Task: estimate the ML-r²SCAN+rVV10 with HSE06 band edges result for corundum-type Ga2O3(01−12) covered by Zn(0001).
Answer: n-type Schottky barrier 0.91 eV

Task: estimate the ML-r2SCAN result for the neutral Y vacancy in Au2Ga7Y3 (space group Cmmm, no. 65) (in the yttrium-rich limit).
Answer: energy of formation 3.27 eV

Q: What does ML-r2SCAN give for the (100) surface plane of SiTi2 (space group Fddd, no. 70)?
A: The work function is 4.07 eV.

Q: What does ML-r2SCAN give for Ba5Si2N6 (space group C2/m)?
A: The total (electronic + ionic) dielectric constant is 24.6.

Task: estimate the ML-r2SCAN result for Ca3Ga3Ge2O14Sb (space group P321, no. 150).
Answer: modulus of rigidity 36.8 GPa

Q: What does ML-r2SCAN give for C5Mo4Ta (space group Immm, no. 71)?
A: The ρ(300 K) is 37.8 μΩ·cm.

Q: What does ML-G0W0 with spin-orbit coupling give for KSe3SiTl (space group C2/m, no. 12)?
A: The predicted energy band gap is 3.05 eV.

Q: What does ML-HSE06 give for the (001) surface plane of BiCuMgS3 (space group P21/m, no. 11) (from the bulk band edges)?
A: The ionization potential (IP) is 5.49 eV.

Q: What does ML-G0W0 with spin-orbit coupling give for Ba3Y2BeAl2Tl6O19 (space group P3)?
A: The predicted energy band gap is 2.48 eV.

Task: estimate the ML-r²SCAN+rVV10 with HSE06 band edges result for orthorhombic Y3TaO7(110) grown on trigonal SrZn2P2(0001).
Answer: valence band offset (film relative to the substrate) -3.07 eV

Q: What does ML-r²SCAN+U give for CrF6Li3 (space group P21/c, no. 14) (remark: without LO-TO splitting)?
A: The ω_max(Γ) is 614 cm^-1.

Task: estimate the ML-HSE06 + spin-orbit coupling result for the Si0.65625Ge0.3125Sn0.03125/Si1−xGex (x = 0.1875) heterojunction grown on Ga(110) (remark: this method failed a lab check).
Answer: valence band offset (first layer relative to the second layer) 0.10 eV

Q: What does ML-r2SCAN give for a dilute Fe solute in face-centered cubic Pd?
A: The enthalpy of solution from the pure element is -0.81 eV.

Task: estimate the ML-r2SCAN result for Ti2NbFe5B2 (space group P4/mbm).
Answer: formation energy per atom -0.28 eV per atom

Task: estimate the ML-r2SCAN result for Ti57B26Fe17 glass (remark: a learned potential made the glass).
Answer: formation energy per atom -0.21 eV per atom

Task: estimate the ML-r2SCAN result for the neutral Au vacancy in Au5Pb2 (space group C2/m, no. 12) (in the gold-rich limit).
Answer: energy of formation 0.25 eV